crystal & theory & remark & static dielectric constant \\
\hline
melt-quenched amorphous 77Al2O3·23La2O3 & ML-r2SCAN & a learned potential made the glass & 12.5 \\
melt-quenched amorphous 39.8Al2O3·20.3B2O3·30.5SiO2·9.3Ga2O3 & ML-r2SCAN & a learned potential made the glass & 6.42 \\
melt-quenched amorphous Si0.87B0.13O0.092N1.228 & ML-r2SCAN & a learned potential made the glass & 8.1 \\
melt-quenched amorphous 40.8Ta2O5·33.8SiO2·25.4ZrO2 & ML-r2SCAN & a learned potential made the glass & 13.8 \\
melt-quenched amorphous 70SnO2·16HfO2·14ZnO & ML-r2SCAN & a learned potential made the glass & 15.4 \\
amorphous Sn42As11Nb47 & ML-r2SCAN & a learned potential made the glass & 21.0 \\
melt-quenched amorphous 47.5TeO2·42TiO2·7.2Nb2O5·3.3Bi2O3 & ML-r2SCAN & a learned potential made the glass & 25.3 \\
amorphous Sn68P19Se13 oxide & ML-r2SCAN & a learned potential made the glass & 11.5 \\